Crystal; Method; Remark; Conduction band lineup (second layer measured from the first layer) [eV]
SrSnO3/K0.5Na0.5TaO3 heterojunction on a (001) BaTiO3 substrate; an ML model of a dielectric-dependent hybrid+SOC; this method failed a lab check; -0.16